Estimated by a model fitted to DFT

wurtzite GaN (P63mc), Hf on Ga's site next to Sb on Ga's site | estimated DFT-HSE06 | association energy for p-type limit, E_F = E_v (positive means attraction) -0.85 eV